Estimated by a model fitted to DFT

{"compound": "Ir(001) on WO3(010) (monoclinic tungsten trioxide structure)", "method": "surrogate r²SCAN+rVV10", "remark": "this method failed a lab check: a work of adhesion's change between two substrates", "work of separation [J/m^2]": 0.78}
{"compound": "Re(10-11) [P63/mmc]/PtSb(10-10) [P63/mmc] stack", "method": "surrogate r²SCAN+rVV10", "work of separation [J/m^2]": 2.88}
{"compound": "P63/mmc TlInS2(0001) on P4/nmm BiOCl(001)", "method": "surrogate r²SCAN+rVV10", "work of separation [J/m^2]": 0.22}
{"compound": "Zr(10-11) [P63/mmc]/TiN(100) [Fm-3m] stack", "method": "surrogate r²SCAN+rVV10", "work of separation [J/m^2]": 3.47}
{"compound": "ZrRh3(100) [Pm-3m]/Al(111) [Fm-3m] stack", "method": "surrogate r²SCAN+rVV10", "work of separation [J/m^2]": 5.36}
{"compound": "ScSb(100) [Fm-3m]/KH(110) [Fm-3m] stack", "method": "surrogate r²SCAN+rVV10", "remark": "this method failed a lab check: work of separation", "work of separation [J/m^2]": 0.56}
{"compound": "I4/mmm WSi2(110) on F-43m BeTe(111)A", "method": "surrogate r²SCAN+rVV10", "remark": "this method failed a lab check: work of separation", "work of separation [J/m^2]": 1.46}
{"compound": "C-terminated WC(0001) (tungsten carbide type)–TiAl(101) interface", "method": "surrogate r²SCAN+rVV10", "remark": "this method has passed no lab check, and failed one on pairs that react", "work of separation [J/m^2]": 7.76}
{"compound": "LaSn3(111) [Pm-3m]/Mg2Ge(111) [Fm-3m] stack", "method": "surrogate r²SCAN+rVV10", "remark": "this method failed a lab check: work of separation", "work of separation [J/m^2]": 0.89}
{"compound": "NdSe(100) [Fm-3m]/UO3(100) [Pm-3m] stack", "method": "surrogate r²SCAN+rVV10", "remark": "this method failed a lab check: work of separation", "work of separation [J/m^2]": 2.29}
{"compound": "FeNi3(100) [Pm-3m]/Zr9S2(001) [I41/amd] stack", "method": "surrogate r²SCAN+rVV10", "work of separation [J/m^2]": 4.2}
{"compound": "Cr3C2(001) [Pnma]/ScSe(100) [Fm-3m] stack", "method": "surrogate r²SCAN+rVV10", "work of separation [J/m^2]": 2.32}
{"compound": "Th(110) [Fm-3m]/CdCN2(01-12) [R-3m] stack", "method": "surrogate r²SCAN+rVV10", "remark": "this method failed a lab check: work of separation", "work of separation [J/m^2]": 1.54}
{"compound": "Nb3B4(001) [Immm]/BN(110) [F-43m] stack", "method": "surrogate r²SCAN+rVV10", "remark": "this method failed a lab check: work of separation", "work of separation [J/m^2]": 2.54}
{"compound": "Na3OCl(100) [Pm-3m]/HfS2(0001) [P-3m1] stack", "method": "surrogate r²SCAN+rVV10", "work of separation [J/m^2]": 0.48}
{"compound": "Os(10-10) [P63/mmc]/ThSe2(001) [Pnma] stack", "method": "surrogate r²SCAN+rVV10", "remark": "this method failed a lab check: work of separation", "work of separation [J/m^2]": 2.4}
{"compound": "TaB(111) [Cmcm]/MgB2(10-11) [P6/mmm] stack", "method": "surrogate r²SCAN+rVV10", "work of separation [J/m^2]": 4.03}
{"compound": "Fm-3m Co(100) on Pm-3m KHgF3(100)", "method": "surrogate r²SCAN+rVV10", "remark": "this method failed a lab check: work of separation", "work of separation [J/m^2]": 2.4}
{"compound": "Li3As(0001) [P63/mmc]/BaTi2O5(001) [C2] stack", "method": "surrogate r²SCAN+rVV10", "work of separation [J/m^2]": 0.77}
{"compound": "Pnma GeS(100) on Pbcn AlTaO4(010)", "method": "surrogate r²SCAN+rVV10", "work of separation [J/m^2]": 0.48}
{"compound": "Fd-3m ZrW2(100) on Cmcm HfSi2(010)", "method": "surrogate r²SCAN+rVV10", "work of separation [J/m^2]": 5.25}
{"compound": "BaF2(110) (fluorite type)–Ni(001) interface", "method": "surrogate r²SCAN+rVV10", "remark": "this method failed a lab check: a work of adhesion's change between two substrates", "work of separation [J/m^2]": 0.59}
{"compound": "Mo3B2(201) [P4/mbm]/CoPt(001) [P4/mmm] stack", "method": "surrogate r²SCAN+rVV10", "work of separation [J/m^2]": 4.84}
{"compound": "TaIrTe4(001) [Pmn21]/DyH2(111) [Fm-3m] stack", "method": "surrogate r²SCAN+rVV10", "work of separation [J/m^2]": 1.19}